RbNaCeBr6 in P-31c by ML-r²SCAN+rVV10 → predicted bandgap 1.51 eV
Ca₃Sc₁₀Pb₂Se₂₀ in P6̄m2, #187 by ML-r2SCAN meta-GGA → predicted bandgap 1.37 eV